Estimates, from a fitted model

For each compound: ML-estimated Poisson's ratio σ; ML-estimated room-temperature thermal conductivity [W/m·K]; ML-estimated volume per atom [Å³]
Ag0.95Cu0.05 (space group Fm-3m) | 0.36 364 16.82
HfC5N8H6 | 0.30 2.40 12.71
Sm2Hf2O7 | 0.27 1.96 13.51
MoC (molybdenum monocarbide) (space group Fm-3m) | 0.26 79 10.23
VEuCl7 | 0.28 1.08 26.1
MoSiN2 | 0.25 34.8 10.21
Zr3GeC2 | 0.22 27.0 15.05
CsYF4 | 0.30 1.89 18.49